| formula | theory | remark | V_t shift [V] |
|---|---|---|---|
| amorphous SiO2/HfO2 gate stack with 50% Ce–50% Ra oxide dipole layer | ML-r2SCAN meta-GGA | a learned potential made the glass; this method failed a lab check; the HfO2 is largely crystalline | -0.744 |
| amorphous SiO2/HfO2 gate stack with 50% C–50% Ca oxide dipole layer | ML-r2SCAN meta-GGA | a learned potential made the glass; this method failed a lab check; the HfO2 is largely crystalline | -0.766 |
| amorphous SiO2/HfO2 gate stack with 50% Ba–50% Yb oxide dipole layer | ML-r2SCAN meta-GGA | a learned potential made the glass; this method failed a lab check; the HfO2 is largely crystalline | -0.917 |
| amorphous SiO2/HfO2 with an oxide layer of 75% Dy and 25% Gd | ML-r2SCAN meta-GGA | a learned potential made the glass; this method failed a lab check; the HfO2 is largely crystalline | -0.401 |
| amorphous SiO2–HfO2 dielectric stack whose Dy–Zr–O interlayer contains 3.6×10¹⁴ cations per square centimetre (50% Dy and 50% Zr) | ML-r2SCAN meta-GGA | a learned potential made the glass; this method failed a lab check; the HfO2 is largely crystalline | -0.233 |
| amorphous SiO2/HfO2 gate stack with 75% Mo–25% Ag oxide dipole layer | ML-r2SCAN meta-GGA | a learned potential made the glass; this method failed a lab check; the HfO2 is largely crystalline | -0.510 |
| amorphous SiO2/HfO2 with an oxide layer of 50% Ge and 50% Tl | ML-r2SCAN meta-GGA | a learned potential made the glass; this method failed a lab check; the HfO2 is largely crystalline | -0.807 |
| amorphous SiO2/HfO2 with an oxide layer of 75% Li and 25% In | ML-r2SCAN meta-GGA | a learned potential made the glass; this method failed a lab check; the HfO2 is largely crystalline | -0.760 |
| amorphous SiO2/HfO2 gate stack with 75% C–25% La oxide dipole layer | ML-r2SCAN meta-GGA | a learned potential made the glass; this method failed a lab check; the HfO2 is largely crystalline | -0.660 |
| amorphous SiO2–HfO2 dielectric stack whose Lu–Y–O interlayer contains 3.6×10¹⁴ cations per square centimetre (50% Lu and 50% Y) | ML-r2SCAN meta-GGA | a learned potential made the glass; this method failed a lab check; the HfO2 is largely crystalline | -0.312 |
| amorphous SiO2/HfO2 gate stack with 75% Te–25% La oxide dipole layer | ML-r2SCAN meta-GGA | a learned potential made the glass; this method failed a lab check; the HfO2 is largely crystalline | -0.728 |
| amorphous SiO2/HfO2 gate stack with 75% Tc–25% Th oxide dipole layer | ML-r2SCAN meta-GGA | a learned potential made the glass; this method failed a lab check; the HfO2 is largely crystalline | -0.233 |
| amorphous SiO2/HfO2 with an oxide layer of 75% Mo and 25% Mg | ML-r2SCAN meta-GGA | a learned potential made the glass; this method failed a lab check; the HfO2 is largely crystalline | -0.246 |
| amorphous SiO2/HfO2 gate stack with 75% Be–25% Gd oxide dipole layer | ML-r2SCAN meta-GGA | a learned potential made the glass; this method failed a lab check; the HfO2 is largely crystalline | -0.089 |
| amorphous SiO2/HfO2 with an oxide layer of 50% B and 50% Be | ML-r2SCAN meta-GGA | a learned potential made the glass; this method failed a lab check; the HfO2 is largely crystalline | 0.005 |
| amorphous SiO2/HfO2 gate stack with 75% Nb–25% Cs oxide dipole layer | ML-r2SCAN meta-GGA | a learned potential made the glass; this method failed a lab check; the HfO2 is largely crystalline | -0.782 |
| amorphous SiO2/HfO2 with an oxide layer of 75% Zr and 25% Te | ML-r2SCAN meta-GGA | a learned potential made the glass; this method failed a lab check; the HfO2 is largely crystalline | -0.308 |
| amorphous SiO2/HfO2 interface with 3.6×10¹⁴ boron atoms per cm² added as an oxide layer | ML-r2SCAN meta-GGA | a learned potential made the glass; this method failed a lab check; the HfO2 is largely crystalline | -0.140 |
| amorphous SiO2/HfO2 with an oxide layer of 50% C and 50% Dy | ML-r2SCAN meta-GGA | a learned potential made the glass; this method failed a lab check; the HfO2 is largely crystalline | -0.403 |
| amorphous SiO2/HfO2 gate stack with 75% U–25% Sc oxide dipole layer | ML-r2SCAN meta-GGA | a learned potential made the glass; this method failed a lab check; the HfO2 is largely crystalline | -0.176 |
| amorphous SiO2/HfO2 gate stack with 50% C–50% Gd oxide dipole layer | ML-r2SCAN meta-GGA | a learned potential made the glass; this method failed a lab check; the HfO2 is largely crystalline | -0.480 |
| amorphous SiO2/HfO2 with an oxide layer of 50% B and 50% P | ML-r2SCAN meta-GGA | a learned potential made the glass; this method failed a lab check; the HfO2 is largely crystalline | -0.355 |
| amorphous SiO2–HfO2 dielectric stack whose Ce–Y–O interlayer contains 3.6×10¹⁴ cations per square centimetre (50% Ce and 50% Y) | ML-r2SCAN meta-GGA | a learned potential made the glass; this method failed a lab check; the HfO2 is largely crystalline | -0.450 |
| amorphous SiO2/HfO2 with an oxide layer of 50% Nb and 50% Ta | ML-r2SCAN meta-GGA | a learned potential made the glass; this method failed a lab check; the HfO2 is largely crystalline | -0.224 |
| amorphous SiO2/HfO2 gate stack with 50% Ag–50% Te oxide dipole layer | ML-r2SCAN meta-GGA | a learned potential made the glass; this method failed a lab check; the HfO2 is largely crystalline | -0.912 |
| amorphous SiO2/HfO2 with an oxide layer of 75% Li and 25% Ce | ML-r2SCAN meta-GGA | a learned potential made the glass; this method failed a lab check; the HfO2 is largely crystalline | -0.840 |
| amorphous SiO2/HfO2 gate stack with 50% Ge–50% Ga oxide dipole layer | ML-r2SCAN meta-GGA | a learned potential made the glass; this method failed a lab check; the HfO2 is largely crystalline | 0.061 |
| amorphous SiO2/HfO2 gate stack with 75% Ge–25% Ce oxide dipole layer | ML-r2SCAN meta-GGA | a learned potential made the glass; this method failed a lab check; the HfO2 is largely crystalline | -0.296 |
| amorphous SiO2/HfO2 interface with 3.6×10¹⁴ tantalum atoms per cm² added as an oxide layer | ML-r2SCAN meta-GGA | a learned potential made the glass; this method failed a lab check; the HfO2 is largely crystalline | -0.220 |
| amorphous SiO2/HfO2 gate stack with 50% Ac–50% Yb oxide dipole layer | ML-r2SCAN meta-GGA | a learned potential made the glass; this method failed a lab check; the HfO2 is largely crystalline | -0.468 |
| amorphous SiO2/HfO2 with an oxide layer of W, at 3.6×10¹⁴ cations/cm² | ML-r2SCAN meta-GGA | a learned potential made the glass; this method failed a lab check; the HfO2 is largely crystalline | -0.222 |
| amorphous SiO2/HfO2 gate stack with 75% Te–25% Zr oxide dipole layer | ML-r2SCAN meta-GGA | a learned potential made the glass; this method failed a lab check; the HfO2 is largely crystalline | -0.718 |